Machine-learning estimates, not calculations

The Be_Hf-Sr_Hf pair in monoclinic HfO2 (P21/c) was studied in surrogate HSE06 (remark: shallow levels aren't counted), where its transition level for -1/-2 relative to the VBM equals 1.36 eV.